# Output of a DFT surrogate for known or invented materials (not first-principles results)

Q: What does ML-r²SCAN give for YTiAlPd9(001) surface (space group P4/mmm)?
A: The adsorption energy of OH by r2SCAN is -1.0 eV.

Q: What does an ML model of the study of adsorption in HSE06 (starting from r2SCAN's structures) give for ordered Zn0.375Cd0.375Hg0.25S(100) surface (space group P-43m)?
A: The adsorption energy of CO by HSE06 is -0.1 eV.

Task: estimate the ML-r²SCAN result for Ti2NbNi(113) surface (space group P4/mmm).
Answer: adsorption energy of H by r2SCAN -1.1 eV

Q: What does an ML model of the study of adsorption in HSE06+D4 (starting from r2SCAN's structures) give for MgLi2Sn(110) surface (space group Fm-3m)?
A: The adsorption energy of H by HSE06+D4 is -0.3 eV.

Task: estimate the ML-r²SCAN result for YRh9Sn2(001) surface (space group P4/mbm).
Answer: adsorption energy of H by r2SCAN -0.7 eV

Q: What does an ML model of the study of adsorption in HSE06+D4 (starting from r2SCAN's structures) give for PdTe4(10-2) surface (space group P2_1/c)?
A: The adsorption energy of H by HSE06+D4 is 0.2 eV.

Q: What does ML-r²SCAN give for BaZnP2O7(001) surface (space group P-1)?
A: The adsorption energy of CH3 by r2SCAN is 2.1 eV.

Q: What does an ML model of the study of adsorption in HSE06+D4 (starting from r2SCAN's structures) give for HoAl3Ge3(11-23) surface (space group R-3)?
A: The adsorption energy of CO by HSE06+D4 is -0.9 eV.

Q: What does an ML model of the study of adsorption in HSE06+D4 (starting from r2SCAN's structures) give for the (001) surface of LiRhGe (space group P4/nmm)?
A: The adsorption energy of OH by HSE06+D4 is -0.5 eV.

Q: What does ML-BEEF-vdW, on RPBE's structures give for Hf2ZrN2(010) surface (space group C2/m)?
A: The adsorption energy of H by BEEF-vdW is -0.8 eV.

Q: What does ML-r²SCAN give for Pd5C4O(0001) surface (space group R-3m)?
A: The adsorption energy of F by r2SCAN is 0.2 eV.

Task: estimate the ML-RPBE result for ordered GaGe0.25Si0.75(110) surface (space group P-43m).
Answer: adsorption energy of OH by RPBE -0.6 eV

Task: estimate the ML model of the study of adsorption in HSE06 (starting from r2SCAN+rVV10's structures) result for Mn5FeIr6(041) surface (space group Cmmm).
Answer: adsorption energy of S by HSE06 -2.5 eV

Q: What does an ML model of the study of adsorption in HSE06 (starting from r2SCAN's structures) give for Ca2AuAs2(31-1) surface (space group C2/m)?
A: The adsorption energy of N by HSE06 is 1.0 eV.

Q: What does ML-RPBE give for the (010) surface of Pd3In2Sb (space group Cmcm)?
A: The adsorption energy of N by RPBE is 2.0 eV.

Q: What does ML-r²SCAN give for HgGa2Se2S2(31-2) surface (space group C2)?
A: The adsorption energy of OH by r2SCAN is 0.5 eV.

Q: What does ML-RPBE give for the (11-20) surface of Sc2NS (space group R-3m)?
A: The adsorption energy of CO by RPBE is -1.2 eV.

Q: What does ML-RPBE give for La3Pt2Cu(131) surface (space group Cmcm)?
A: The adsorption energy of H by RPBE is -0.5 eV.

Task: estimate the ML-r²SCAN result for the (20-1) surface of Sc2CrTe4 (space group C2/m).
Answer: adsorption energy of S by r2SCAN -0.5 eV

Task: estimate the ML-r²SCAN result for SmThGe2(010) surface (space group Cmcm).
Answer: adsorption energy of O by r2SCAN -1.9 eV

Q: What does ML-r²SCAN give for Ti(0001) surface (space group P6_3/mmc)?
A: The adsorption energy of C by r2SCAN is 0.2 eV.

Q: What does an ML model of the study of adsorption in HSE06+D4 (starting from r2SCAN's structures) give for the (001) surface of Ta15Co4Ni6Pd6Pt9 (space group Pm)?
A: The adsorption energy of H by HSE06+D4 is -0.8 eV.

Task: estimate the ML model of the study of adsorption in HSE06+D4 (starting from r2SCAN's structures) result for ZrMo2Ga4(001) surface (space group I4/mmm).
Answer: adsorption energy of Cl by HSE06+D4 -1.9 eV

Q: What does ML-RPBE give for MgGa2GeN4(102) surface (space group I-42m)?
A: The adsorption energy of O by RPBE is 1.6 eV.

Task: estimate the ML model of the study of adsorption in HSE06 (starting from r2SCAN+rVV10's structures) result for β-Co(111) surface.
Answer: adsorption energy of S by HSE06 -1.8 eV

Q: What does an ML model of the study of adsorption in HSE06 (starting from r2SCAN's structures) give for AgNbO4(11-1) surface (space group P-1)?
A: The adsorption energy of H by HSE06 is -2.4 eV.

Task: estimate the ML model of the study of adsorption in HSE06+D4 (starting from r2SCAN's structures) result for ZrOsSi(101) surface (space group Pnma).
Answer: adsorption energy of H by HSE06+D4 -1.3 eV

Q: What does ML-RPBE give for Zn6MnO8(100) surface (space group Fm-3m)?
A: The adsorption energy of H by RPBE is -0.9 eV.

Q: What does ML-RPBE give for Hf3Ti12Ni5B6Mo13(001) surface (space group P-4m2)?
A: The adsorption energy of Cl by RPBE is -2.3 eV.

Task: estimate the ML-RPBE result for the (001) surface of SnHfO4 (space group I41/a).
Answer: adsorption energy of C by RPBE 4.0 eV

Task: estimate the ML model of the study of adsorption in HSE06+D4 (starting from r2SCAN's structures) result for Rh3Re2Cd(110) surface (space group P4/mmm).
Answer: adsorption energy of H by HSE06+D4 -1.0 eV

Q: What does ML-r²SCAN give for MnIr4CuGa2(112) surface (space group P4/mmm)?
A: The adsorption energy of H2O by r2SCAN is -0.6 eV.